Surrogate-model predictions (not simulated directly)

compound, theory, remark, density [g/cm³]
28.2In₂O₃·35.9ZnO·24.4WO₃·11.5HfO₂ glass, ML-r2SCAN+rVV10, a learned potential made the glass, 6.95
amorphous P82Hf11Sn7 oxide, ML-r2SCAN+rVV10, a learned potential made the glass, 3.25
amorphous Al46Pd25Sr16Co13 oxide, ML-r2SCAN+rVV10, a learned potential made the glass, 4.41
amorphous In58Ga29Si13 oxide, ML-r2SCAN+rVV10, a learned potential made the glass, 5.85
amorphous Si62B17Mg16Al5 oxynitride with 20% N, ML-r2SCAN+rVV10, a learned potential made the glass, 2.50
82HfO₂·18SiO₂ glass, ML-r2SCAN+rVV10, a learned potential made the glass, 8.17
Ge₂₄Si₉As₁₆Te₅₁ glass, ML-r2SCAN+rVV10, a learned potential made the glass, 5.05
amorphous Al69Zr31 oxynitride with 25% N, ML-r2SCAN+rVV10, a learned potential made the glass, 4.02
69.6SiO₂·21.7HfO₂·8.7Y₂O₃ glass, ML-r2SCAN+rVV10, a learned potential made the glass, 4.06
Ge₁₅Te₃₁S₅₄ glass, ML-r2SCAN+rVV10, a learned potential made the glass, 3.75
Fe₈₀N₂₀ glass, ML-r²SCAN, a learned potential made the glass, 7.23
59SiO₂·41HfO₂ glass, ML-r2SCAN+rVV10, a learned potential made the glass, 4.85
63Al₂O₃·26Ta₂O₅·11La₂O₃ glass, ML-r2SCAN+rVV10, a learned potential made the glass, 5.29
amorphous Si60Pd37La3 oxide, ML-r2SCAN+rVV10, a learned potential made the glass, 3.55
35.5Ta₂O₅·35.5Nb₂O₅·10.9La₂O₃·18.2TiO₂ glass, ML-r2SCAN+rVV10, a learned potential made the glass, 5.86
Ge₄₀As₁₆Te₄₄ glass, ML-r2SCAN+rVV10, a learned potential made the glass, 5.35